Rough figures, taken from calculations and perturbed at random

formula & system & method & -1/-2 charge-state transition energy above the VBM [eV] \\
\hline
polar orthorhombic HfO2 & nearest-neighbor pair of nitrogen replacing an oxygen atom and aluminum substituting for hafnium & approximate HSE06 & 2.6 \\